# Learned estimates of DFT results for real and hypothetical materials (not calculations)

an ML model of a dielectric-dependent hybrid+SOC predicts that the interface of β-(Al$_x$In$_{1-x}$)$_2$O$_3$ (x = 0.75) with β-AlIn$_x$Ga$_{1-x}$O$_3$ (x = 0.25), strained to β-Ga$_2$O$_3$ (010) (remark: this method failed a lab check) has an electron barrier from β-Al$_{1.5}$In$_{0.5}$O$_3$ into β-AlIn$_{0.25}$Ga$_{0.75}$O$_3$ of -0.19 eV.

an ML model of a dielectric-dependent hybrid+SOC gives the interface of LaScO$_3$ with BaSnO$_3$, strained to LaAl$_{0.25}$Sc$_{0.75}$O$_3$ (001) (remark: this method failed a lab check) an electron barrier from LaScO$_3$ into BaSnO$_3$ of -3.28 eV.